Machine-learning estimates, not calculations

* β-Si3N4 in P63/m, C_Si-Sb_Si complex: ML-estimated HSE06 binding energy (positive if they attract) (C_Si(-2) + Sb_Si(-3) → C_Si–Sb_Si(-5)) 0.13 eV